Surrogate-model predictions

| Compound | Method | Remark | Work of separation [J/m²] |
|---|---|---|---|
| Zr3Te(100) on top of LaPb3(100) | surrogate r2SCAN+rVV10 | - | 1.82 |
| CuGaTe2(110) on top of Na2Te(111) | surrogate r2SCAN+rVV10 | - | 0.3 |
| Ta5Si3(101) on top of AlN(11-20) | surrogate r2SCAN+rVV10 | this method failed a lab check: work of separation | 2.84 |
| InAs(110) on top of BaTiF6(01-12) | surrogate r2SCAN+rVV10 | - | 0.26 |
| Mo3Si(111) on top of PtTe2(0001) | surrogate r2SCAN+rVV10 | - | 2.36 |
| IrO2(100) on top of TlBiTe2(10-14) | surrogate r2SCAN+rVV10 | this method failed a lab check: work of separation | 1.51 |
| P-3m1 CaI2(0001) on P42/mnm FeGa3(111) | surrogate r2SCAN+rVV10 | - | 0.29 |
| MoB(001) on top of HoHg(100) | surrogate r2SCAN+rVV10 | - | 3.41 |
| Pm-3m RuAl(110) on P6/mmm NbB2(10-11) | surrogate r2SCAN+rVV10 | - | 4.28 |
| P-6m2 MoC(11-20) on R-3m GeSb2Te4(0001) | surrogate r2SCAN+rVV10 | this method failed a lab check: work of separation | 1.24 |
| I-42d CaGeN2(110) on R-3m RbSmO2(10-14) | surrogate r2SCAN+rVV10 | - | 1.29 |
| Fd-3m LaRu2(100) on Pm-3m SrMg(100) | surrogate r2SCAN+rVV10 | - | 2.36 |